In place of calculations or measurements, all entries below give a machine-learned model's estimate of what the named method would yield. Some random noise has been added.

Our ML-r2SCAN estimate of the interfacial segregation energy for substitutional Si placed at the Cr3Ge (A15)-on-Ge(111) interface (remark: an idealized interface) is -0.7 eV.
If you need the segregation energy (final minus initial energy as the dopant leaves the semiconductor interior for the best interface site) for Be on the Ge sublattice at the boundary between Ge(111) and a film of W (remark: an idealized interface), ML-r2SCAN gives -0.9 eV.
Evaluating the dopant segregation energy (best interface site relative to the semiconductor interior, negative if the interface is preferred) for an interstitial Ti atom at the interface between WB and Si(001) (remark: an idealized interface) with ML-r2SCAN gives -2.4 eV.
The ML-r2SCAN prediction for the interfacial segregation energy of one Sb atom in place of a host Si atom at the interface between RhGa (relaxed from COD 1540930) and Si(001) (remark: an idealized interface) is about -1.0 eV.
The best-site segregation energy obtained with ML-r2SCAN for In substituting for Ge at the interface that Ge(111) forms with Zr (remark: an idealized interface) is -0.59 eV.
Checked the ML-r2SCAN interface segregation energy (lowest-energy interface site minus semiconductor bulk site) for an interstitial Cr atom at the buried interface of amorphous La0.6Sc0.4O1.5-covered SiGe(001) (remark: an idealized interface; a learned potential made the glass) and got -0.42 eV.
For the interfacial segregation energy for Ge occupying one Si site at the junction of amorphous Si0.9Ge0.1O2 and Si(001) (remark: an idealized interface; a learned potential made the glass), the ML-r2SCAN value is -0.1 eV.
Within ML-r2SCAN, the minimum segregation energy (interface minus semiconductor interior, at the most favourable site) for the Zr interstitial located at the Si(001)/Ni3Sb boundary (remark: an idealized interface) comes to -2.73 eV.
The short answer is that the ML-r2SCAN segregation energy per dopant atom for one S atom in place of a host Si atom at the junction of Ni2Ga3 and Si(110) (remark: an idealized interface) is about -2.8 eV.
When the vanadium interstitial in the interfacial region of Ni2In3/Si(001) (remark: an idealized interface) is treated with ML-r2SCAN, the segregation energy (minimum dopant energy over interface sites minus its energy within the semiconductor) is about -1.1 eV.
